Compound; Symmetry; System; Method; Remark; Result
RaNiO3; P63/mmc; -; ML-HSE06 hybrid DFT; -; predicted E_g 3.22 eV
amorphous Sn37W9Sb54; -; -; ML-r²SCAN+rVV10; a learned potential made the glass; formation energy relative to the pure elements 0.19 eV per atom
a-SiO2/a-HfO2 (oxide layer: 75% Yb + 25% Nd); -; -; ML-r2SCAN meta-GGA; "a learned potential made the glass; this method failed a lab check; the HfO2 is largely crystalline"; threshold voltage shift ΔV_th -0.349 V
Sc4Ru7Ge6; Im-3m; -; ML-r2SCAN meta-GGA; -; resistivity ρ at 300 K 98 μΩ-cm
Co2IrSe4; Fd-3m; -; ML-r2SCAN meta-GGA; -; plasma frequency 2.33 eV
amorphous (SiO2)0.734(Y2O3)0.234(Al2O3)0.032; -; -; ML-r2SCAN meta-GGA; a learned potential made the glass; energy of formation (E_form) -3.25 eV per atom
SrV2O6; I41cd; -; ML-HSE06 hybrid DFT; -; ΔH_f -2.62 eV per atom
AsSiO3; P-31m; (10-10) surface; ML-r2SCAN meta-GGA; -; VBM depth below vacuum 6.39 eV
Al2Ga4O9; P-3c1; -; ML-r2SCAN meta-GGA; -; static dielectric constant κ 12.7
monolayer GeS on Ga(010); -; -; ML-r²SCAN+rVV10; -; unrelaxed work of separation W_sep 1.12 J m-2
NbNiCu2; P3m1; -; ML-r2SCAN meta-GGA; -; plasma frequency 4.40 eV
PrZr2F11; I-43m; -; ML-r2SCAN meta-GGA; -; electron effective mass 8.1 m_e
Cu (100) (Fm-3m) on Li2ZrF6 (20-21) (P-31m); -; -; ML-r²SCAN+rVV10; this method failed a lab check; work of separation (WoS) 0.31 J m-2
amorphous Ge30Te28S42; -; -; ML-r²SCAN+rVV10; a learned potential made the glass; formation energy relative to the pure elements -0.15 eV per atom
Zr2Mn; I4/mmm; -; ML-r2SCAN meta-GGA; without LO-TO splitting; top zone-centre optical mode 204 cm-1
monolayer ZrSe2 on RhTe2; -; -; ML-r²SCAN+rVV10; -; unrelaxed work of separation W_sep 0.30 J m-2
Zr2ON2; C2/m; at 300 K; ML-r2SCAN meta-GGA; -; isotope-pure lattice thermal conductivity (LTC) 11.9 W/m·K
In (101) (I4/mmm) on CaHBr (001) (P4/nmm); -; -; ML-r²SCAN+rVV10; this method failed a lab check; work of separation (WoS) 0.24 J m-2
ZnCoO3; P-1; -; ML-r2SCAN meta-GGA; -; shear modulus 65 GPa
TiAgAu4; Pmmm; -; ML-r²SCAN, quasi-harmonic to first order; -; average linear CTE at 300 K (r2SCAN) 16.3 ×10⁻⁶ K⁻¹
CuCd2O3; Pca21; -; ML-r²SCAN+U; -; shear modulus 28.1 GPa
amorphous Si0.81Ca0.19O1.164N0.431; -; -; ML-r²SCAN+rVV10; a learned potential made the glass; formation energy relative to the pure elements -2.49 eV per atom
amorphous (BaO)0.7(SiO2)0.19(ZrO2)0.11; -; -; ML-r²SCAN+rVV10; a learned potential made the glass; modulus of elasticity 48.0 GPa
bcc Cr; -; isolated Ca solute atom; ML-r2SCAN meta-GGA; -; dissolution energy from the elemental solute 3.74 eV